Estimates, from a fitted model

For each compound: ML-estimated Young modulus [GPa]; ML-estimated formation enthalpy per atom [eV/at.]; ML-estimated shear modulus G [GPa]
Ti3Nb2O3N2 is 323 -2.2 127
La6Ga3AsSe12 is 72 -1.7 27.4
AgBiO2 is 53 -0.8 19.8
Nb2 O9 Te2 is 91 -2.1 35.8
TiC0.33N0.493O0.087 is 433 -1.6 180
V0.94Ni0.06C0.88 (Fm-3m) is 385 -0.51 163
Mn0.75Fe0.25CoSn is 135 -0.11 52
TiO0.196N0.784 is 409 -2.0 167
Cr2 O7 Sm2 Sr1 (#139) is 230 -3.2 96
N1 Nb2 Sn1 is 195 -0.72 72
Ti0.65Ta0.11V0.24C0.92B0.08 is 442 -0.8 184
Ce2 Ge6 O21 Y2 Yb2 (#12) is 152 -2.9 54
LiFe2Sn2 is 95 -0.11 36.6
Ti0.9Ga0.1 (#194) is 133 -0.15 51
Na1 Nb1 S6 Sr3 is 63 -1.9 25.0
Cr1 Li1 is 48.8 0.16 20.5
Y3.76Tm0.24Ge3 is 110 -1.0 44.4
BaH4N2 is 34.7 -0.55 13.6
Ca5 Li1 O25 V15 is 200 -2.7 79
hafnium pyroarsenate (HfAs2O7) is 113 -2.2 44.2
N3 Ti6 V4 Zr7 is 178 -0.71 67
Mn1.56Nb1.44 is 223 -0.14 89
Ti2.95Pt0.05Al1.1C1.8 is 291 -0.8 124
FeCoPd (Fm-3m) is 164 -0.10 60
Ga1 S1 Sb2 is 54 -0.38 21.7
Sc0.8Nb0.2 is 80 -0.08 30.9
Al1 C1 Mn2 (#194) is 227 -0.19 94
Bi2 Ni2 Ti1 Zn1 is 111 -0.29 41.7
Hf7 Mg6 N3 V4 is 172 -0.57 68
Y1.75Ho0.25C3O9 is 82 -2.5 31.8
LaHo2SbO7 is 212 -3.3 84
Cu1 Os1 is 280 0.20 108